Estimates from a network trained on simulations for materials that may not exist.

We ran ML-r2SCAN+rVV10 on Be2AlSbTe2(112) surface (No. 36) (from the bulk band edges) and found that its ionization potential is 5.14 eV.
We ran ML-r2SCAN+rVV10 on Na2GeSe3(31-1) surface (No. 9) and found that its specific surface energy is 0.37 J/m².
We ran ML-r2SCAN on an Au/InP(001) stack and found that its interfacial energy is 0.44 J/m².
When Sr2Mg7F18 (No. 2) is calculated with ML-r2SCAN, the hole effective mass mp* is 19.3 m0.
We ran ML-r2SCAN on Cu2InAlO5 (No. 36) and found that its bulk elastic modulus is 141 GPa.
When TaAs2(100) surface (No. 14) is calculated with ML-r2SCAN+rVV10, the workfunction is 5.02 eV.
We ran ML-r2SCAN+U on Ti2GeO6 (No. 2) and found that its electron effective mass m* is 3.2 m0.
We ran ML-r2SCAN on Ru3Lu on an amorphous HfO2 substrate (remark: a learned potential made the glass; this method failed a lab check) and found that its effective gate work function φm,eff is 3.84 eV.
We ran ML-r2SCAN+rVV10 on ML WS2 supported on NiAl(110) and found that its unrelaxed W_sep is 0.58 J/m².
We ran ML-r2SCAN on Sc(OH)3 (No. 148) and found that its formation energy from the elements is -2.07 eV/atom.
When InCr on an amorphous Al2O3 substrate is calculated with ML-r2SCAN (remark: a learned potential made the glass), the rigid work of separation is 0.47 J/m².
We ran ML-r2SCAN on amorphous Si89Sr11 oxynitride with 22% N (remark: a learned potential made the glass) and found that its estimated E_gap (incl. tail states) is 3.61 eV.
We ran ML-r2SCAN+rVV10 on the (211) surface of CsSnI3 (P4/mbm) (from the bulk band edges) and found that its ionization potential is 4.41 eV.
We ran ML-r2SCAN with HSE06 band edges on a P_Se center in MgAlPSe (No. 160) (in the growth limit that most favours this defect) (remark: further charges may be stable) and found that its formation energy with the Fermi level at midgap is 0.66 eV.
We ran ML-r2SCAN+rVV10 on P21/m NbSe3(001) on P-1 Te3SeO8(001) (remark: this method failed a lab check) and found that its work of separation per unit area is 0.26 J/m².
When Y4Zr3O12 (No. 2) is calculated with ML-r2SCAN0, the static dielectric constant ε0 is 16.3.
We ran ML-r2SCAN on Mg6Nb2In9Ga13Rh9 (No. 35) and found that its estimated band gap is 0.00 eV.
When ML ZrSe3 supported on Cu(111) is calculated with ML-r2SCAN+rVV10 with HSE06 band edges (remark: this method failed a lab check), the n-type Schottky barrier is 0.25 eV.
When Ta-terminated TaN(0001) (ε-TaN type) covered by Pd(001) is calculated with ML-r2SCAN+rVV10 (remark: this method failed a lab check), the interface separation energy is 5.92 J/m².
We ran ML-r2SCAN+rVV10 on GaAgSr2SnSe5 (No. 160) and found that its shear elastic modulus is 17.3 GPa.
When a-Al0.64Ba0.28Y0.08O1.36 is calculated with ML-r2SCAN+rVV10 (remark: a learned potential made the glass), the ΔEf is -3.30 eV/atom.
We ran ML-HSE06 + SOC on the junction between AlSb and Al0.25Ga0.75Sb (substrate: InAs(001)) (remark: this method failed a lab check) and found that its Ec(Al0.25Ga0.75Sb) - Ec(AlSb) is -0.18 eV.
When ML MoSi2N4 supported on HfTe2 is calculated with ML-r2SCAN+rVV10 with HSE06 band edges (remark: this method failed a lab check), the n-type Schottky barrier is 1.24 eV.
We ran ML-r2SCAN on BeAs2O6 (No. 9) and found that its hole effective mass mp* is 6.1 m0.